Estimates, from a fitted model

Each compound, then its ML-estimated thermal conductivity [W/mK]
Ge₀.₇Sn₀.₃ | 7.8
CsGdW₂O₈ | 2.52
Si₃N₃.₆₇₂₉S₀.₀₃₇₁O₀.₂₂ | 33.2
Bi₀.₉₄Sb₀.₀₆ | 8.4
GaY₂N₃ [#15] | 4.51
Cu₃Sm₃As₄ | 2.36
Bi₀.₀₅Sb₀.₉₅ | 12.2
Yb2Gd3Fe5Cl2O14 | 4.11
Cs₃AsS₃ | 0.57
Zr₀.₄₆Ti₀.₅₄CoSb [#216] | 12.4
Mg₂YbP₂ | 4.12
In₅CsS₈ | 1.29
KHoW2O8 | 2.89
NiRe₂Cu₄S₁₂ | 2.76
IrNi0.8Pt0.2P | 11.1
EuCsO₂ | 2.56
BiSrBaSe₃F | 0.67
Te0.4S0.6B1.92 | 22.9
Si₃N₀.₇₄₂Br₂.₉₆₈O₀.₂₂ | 1.52
Nb₂S₆Zn | 3.15
diphosphorus trisulfide | 2.91
Cd₀.₃₅Mn₀.₆₅Te | 1.73
titanium(IV) nitride [#173] | 7.0
Ge3Al2Mg3O12 | 4.30
AgGa2NaSe4 | 0.87
Cs₄Ge₃S₈ | 0.82
GeMoSe₄ | 3.31
GaHS₂ | 5.9
Mn₄Sn₂Si₂Pd₃S₁₆ | 1.81
BiSPd | 6.8
Zr₀.₅₈Ta₀.₄₂B₂ | 97
CdMgSi₂P₄ | 10.6